Estimated by a model fitted to DFT

monoclinic HfO2, Ta–W complex (Ta_Hf–W_Hf) | ML-estimated HSE06 (remark: shallow levels aren't counted) | transition level above valence band (-2/-3) 5.52 eV